{"compound": "monoclinic BNaO₄Si", "space_group": "P2₁/c", "system": "Oᵢ defect, in the growth that favours it most", "method": "ML-r2SCAN with HSE06 band edges", "remark": "further charges may be stable", "formation energy (E_F = E_g/2) [eV]": 2.77}